Estimates, from a fitted model

For each compound: ML-estimated fundamental gap [electronvolts]; ML-estimated bulk modulus B [GPa]; ML-estimated volume per atom V₀ [Å³]
Sn2Ge2Sb2Se3S6: 1.51 30 24.6
Ba2.85Ca0.15GeSb2Se8: 1.14 32 30.0
Gd3.88Lu0.12TiS4O4: 1.09 100 17.71
Na2Pt0.25Sn0.75O3: 2.55 80 11.98
ZnInLa0.6Ga0.4Te4 (I-4): 1.20 33 32.1
SnS0.66Se0.34 (Pnma): 1.00 36 25.2
In2Sb9P17: 0.85 39 23.5
BaCuClSe: 2.86 45 24.7
ZrP2Se9: 1.60 18 27.0
Cu0.8Zn0.2Cr2S4 (Fd-3m): 1.04 90 17.26
RbAsS2O8: 5.39 22 14.78
Y3AlO6: 6.27 160 13.15
Sr0.2Co0.8O: 1.69 110 12.08
Al3GaSe6: 2.85 44 24.6
Zn0.79Hg0.21Se: 1.54 61 23.8
YTlGeS4: 2.57 34 24.8
Sc1.2Y0.8Se3: 1.38 62 24.1
La0.75Er0.25Cl3: 6.71 38 26.4
LiGa6Si: 0.94 57 18.77
K2Al3AgSe6: 2.76 26 27.3
Tl2ZnGeS4: 2.38 30 24.2
Cu2ZnSn0.68Ge0.32S4: 1.64 74 19.59
Sc11Ta3O24: 4.61 180 11.56
CsCu0.98Tl0.02ZrS3 (Cmcm): 1.38 41 23.6